{"compound": "Li2O6PaTa", "space_group": "No. 63", "method": "ML-r²SCAN", "r2SCAN-calculated gap in the absence of spin-orbit effects [eV]": 3.24}
{"compound": "AlBa2BiS5", "space_group": "No. 62", "method": "ML-r²SCAN+rVV10 shifted to the HSE06 gap", "estimated optical absorption onset relative to Eg [eV]": 0.143}